Estimates, from a fitted model

Columns: ML-estimated highest zone-center phonon frequency [cm-1]; ML-estimated thermal conductivity [W/(m K)]; ML-estimated modulus of compression [GPa]
Ba3As4Ge2 (P2_1/c), 270, 1.40, 39.7
CoO6SnTm2, 680, 2.94, 179
La2Pt2O7, 660, 5.3, 175
Na2ReH9, 2000, 2.44, 21.4
NaLiB4As, 1100, 9.3, 63
La4GdAl3O12, 760, 3.51, 171
Li2NiW2Se8, 360, 1.31, 39.9
Cs2PbBr6, 190, 0.424, 11.2
RbLi2V2FeTe8, 370, 0.76, 17.9
NaZrNO (R-3m), 610, 6.8, 121
Ba3RbNbO6, 740, 0.85, 68
La2Rb2S10Ti3, 440, 0.69, 36.8
Ba0.94Sr0.06SiO3, 1100, 1.83, 69
Rb7MgPt2F13, 530, 0.89, 37.0
CdO0.7Te0.3 (P4/nmm), 460, 1.91, 79
Rb2C2Rh (P-3m1), 1900, 2.67, 33.3
LiAuN4O12 (P2_1/c), 1700, 1.64, 14.7
SrIr0.27Co0.73O3, 680, 2.07, 135
Sc2PtS4 (Fd-3m), 380, 3.33, 85
Hf4Al2O, 550, 10.9, 153
Mn0.97Fe0.03CeO3, 610, 3.07, 145
CuPdO2, 650, 11.6, 156
InSeClS3, 440, 1.07, 17.2
AlO6SbSr2 (Fm-3m), 830, 5.7, 178